Machine-learning estimates, not calculations

formula & functional & work per unit area to separate the interface into two free surfaces [J m⁻²] \\
\hline
film of I4/mcm Ba$_3$SiO$_5$(110) on P6$_3$/mmc YCuO$_2$(10$\bar{1}$0) & estimated r2SCAN+rVV10 & 1 \\
film of Pnma SrHfO$_3$(101) on I4/mmm Dy$_2$O$_2$Te(103) & estimated r2SCAN+rVV10 & 1.4 \\